Compound; Space group; Case; Theory; Remark; Result
Na2USeO7; Ama2; (010) surface, from the bulk band edges; ML-r²SCAN; -; IP 6.16 eV
LuB2C2; Pbam, No. 55; (201) surface; ML-r²SCAN; -; work function 3.00 eV
cubic BAs(111)B with a tetragonal BiOI(001) overlayer; -; -; ML-r2SCAN+rVV10; this method failed a lab check; W_sep 0.26 J/m²
Bi2O2Se; I4/mmm, No. 139; missing Se atom (v_{Se}); ML-HSE06; further charges may be stable; transition level ε(+1/0) measured from the VBM 1.11 eV
CoHf2N3; Pnma, No. 62; (203) surface; ML-r²SCAN; -; work function 2.97 eV
amorphous Ge50Te38Se12; -; -; ML-r2SCAN+rVV10; a learned potential made the glass; density 5.37 g/cm³
Hg3Ga2Se6; C2/m, No. 12; -; ML-HSE06; -; estimated bandgap 1.40 eV
Cu2InSbS4; I-4; at 300 K; ML-r²SCAN; -; lattice thermal conductivity κ_pure of isotopically pure material 2.08 W/(m·K)
Zn12ScS13; I-4, No. 82; -; ML-HSE06; -; estimated bandgap 0.64 eV
β-AlGaO3/β-Al0.25In0.25Ga1.5O3 heterojunction, coherently strained to (001)-oriented β-Al0.5Ga1.5O3; -; -; an ML model of a dielectric-dependent hybrid+SOC; this method failed a lab check; conduction band offset (β-Al0.25In0.25Ga1.5O3 relative to β-AlGaO3) -0.96 eV
LiCaFeN2; P21/c; -; ML-r²SCAN; without LO-TO splitting; highest optical phonon frequency at Γ 683 cm-1
Ti7HfIr16Al8; Fm-3m, No. 225; -; ML-r²SCAN; -; B_0 250 GPa
Mg3BN3; P4/mmm, No. 123; Au replacing Mg (Au_{Mg}), at the defect's most favorable μ limit; ML-r2SCAN with HSE06 band edges; further charges may be stable; ΔH_f (E_F = E_VBM + E_g/2) 2.46 eV
a-Ni72Lu16Ba12 (at.%); -; -; ML-r²SCAN; "a learned potential made the glass; the modulus is about 15% above a fully relaxed glass's"; Young's modulus E 60 GPa
film of Nb(110) on SnO2(100); -; -; ML-r2SCAN+rVV10; this method failed a lab check; W_sep 4.34 J/m²
RbH; Pm-3m; -; ML-r²SCAN; -; static ε_r 9.1
KBeB3O6; C2221, No. 20; -; ML-r2SCAN+U; -; estimated bandgap 5.72 eV
Th3CO4; R-3m; -; ML-r²SCAN; -; ion-clamped dielectric constant (r²SCAN) 6.58
Ra2P2S6; P21/c, No. 14; (011) surface, from the bulk band edges; ML-HSE06; -; IP 6.03 eV
melt-quenched amorphous (Bi2O3)0.61(Y2O3)0.22(Al2O3)0.17; -; -; an ML model of a learned potential; -; density 5.38 g/cm³
ScPt on In2AsP(001); -; -; ML-r²SCAN; -; γ_int 0.19 J/m²
Ba5Sn2SbRh2I5; Pnnm, No. 58; -; ML-r²SCAN; -; E_form -1.46 eV/atom
ScTaCN; P4/nmm, No. 129; -; ML-HSE06; -; estimated bandgap 0.00 eV
Zr3TeO8; I4mm; -; ML-r²SCAN; -; static ε_r 35.2
melt-quenched amorphous Sn27Se73 (at.%); -; -; ML-r2SCAN+rVV10; a learned potential made the glass; Young's modulus E 19.4 GPa
Al3AsSe6; Pm; -; ML-r²SCAN; -; ion-clamped dielectric constant (r²SCAN) 6.57
InIr2; R-3, No. 148; (0001) surface; ML-GGA-PBEsol; -; surface energy 1.49 J/m²
Os(0001) on Mo2N(100) (anti-anatase structure); -; -; ML-r2SCAN+rVV10; this method failed a lab check; W_sep 4.46 J/m²
PdSb2/SiGe(001) metal-semiconductor junction; -; -; ML-r2SCAN with HSE06 band edges; this method failed a lab check; n-SBH 0.82 eV
Ag4VKS8; F-43m, No. 216; -; ML-r²SCAN; -; ω_p 1.34 eV
MgTi6Al7In3; R3; -; ML-r²SCAN; -; ω_p 1.90 eV
cubic MgAl2O4(110) with a cubic FeRh(111) overlayer; -; -; ML-r2SCAN+rVV10; this method failed a lab check; W_sep 1.68 J/m²